formula & space group & case & method & remark & (−/0) charge transition level above the VBM [eV] \\
\hline
Ge4 S2 Se9 Si2 Te1 & No. 8 & vacant Se site & ML-DD-RSH-CAM & further charges may be stable & 2.26 \\
strontium zinc tin selenide SrZnSnSe$_4$ & No. 40 & vacant Zn site & ML-r2SCAN with HSE06 band edges & further charges may be stable & 0.96 \\
Ge1 O4 Rb4 & No. 2 & Ni dopant on a Ge site & ML-DD-RSH-CAM & further charges may be stable & 3.43 \\
monoclinic Li$_3$BN$_2$ & - & Fe dopant on a Li site & ML-r2SCAN with HSE06 band edges & further charges may be stable & 3.93 \\
InGa7O12 & P-1 & Mg on In's site & ML-DD-RSH-CAM & further charges may be stable & 2.10 \\
AgZn2InTe4 & I-42m & Ag on Zn's site & ML-r2SCAN+rVV10 with HSE06 band edges & further charges may be stable & 0.06 \\
zinc tin phosphide ZnSnP$_{14}$ & No. 62 & Ge dopant on a P site & ML-DD-RSH-CAM & further charges may be stable & 0.56 \\
Al3 As7 La2 Li10 Si1 & No. 156 & Ge dopant on an As site & ML-DD-RSH-CAM & further charges may be stable & 0.08 \\
Ac7 As9 Ba3 S13 & No. 11 & N dopant on a S site & ML-HSE06 & further charges may be stable & 0.10 \\
Cd1 Li2 Si1 Te4 & No. 121 & antisite Li on the Cd sublattice & ML-HSE06 & further charges may be stable & 0.19 \\
Cd2 Hg1 S1 Se2 & No. 36 & N dopant on a S site & ML-r2SCAN+rVV10 with HSE06 band edges & further charges may be stable & 0.19 \\
O26 Si4 Sr3 Ta6 & No. 189 & Fe dopant on a Ta site & ML-r2SCAN with HSE06 band edges & further charges may be stable & 1.66 \\